Estimates, from a fitted model

ML-estimated energy of formation [eV/atom]
LaAl0.2Ni4.8 = -0.28
ScI3 = -1.40
LiBi2S3Cl = -0.77
Mn3Sb2 = -0.16
AgH3Pt3SeO11 = -0.74
PS2 [I41/a, no. 88] = -0.30
Ir0.67Se1.98As0.02 = -0.38
Sn2Sb2Te5 = -0.24
Gd8Si11 = -0.76
ZnZrO3 = -2.97
RbAgS = -0.79
Gd0.3Y0.7 = -0.08
Cs2Lu2WCl12 = -2.08
Pr2LaFeO6 = -3.24
BaP2O5 = -2.79
Ni2B11 = -0.13
MnBr4O12 [P21/c, no. 14] = -0.20
Al2TlP3CO9 = -2.38
Nb3O2 = -1.75
Cu0.92Co1.9665Ba0.1035S4 = -0.56
ErNbO4 = -3.46
BeFe2O4 = -2.08
TlO [I41/amd, no. 141] = -0.77
LiGaH4 = -0.14
ZnH2 = 0.04
Cr2SiO5 [P-1, no. 2] = -2.63
KBO3 = -1.82
CsK4Na2GeCl9 = -1.94
Al3Ir [Im-3, no. 204] = -0.70
NBr = 0.23
MoO = -1.40
La7YO12 = -3.76